Formula & Space group & Case & Theory & Remark & E(+/0) - E_VBM [eV] \\
\hline
Sr2HfO4 & P21/c & substitutional N on the O site (N(O)) & ML-r2SCAN with HSE06 band edges & further charges may be stable & 2.0 \\